Surrogate-model predictions

Q: What does estimated HSE06 give for a nearest-neighbor Ba_Hf–Be_Hf pair in monoclinic HfO2 (remark: shallow levels aren't counted)?
A: The (-3/-4) CTL above the VBM is 2.68 eV.

Task: estimate the ML-estimated HSE06 result for a nearest-neighbor Cu_i–Cu_i pair in α-Al2O3 (remark: shallow levels aren't counted).
Answer: (+2/0) CTL above the VBM 6.38 eV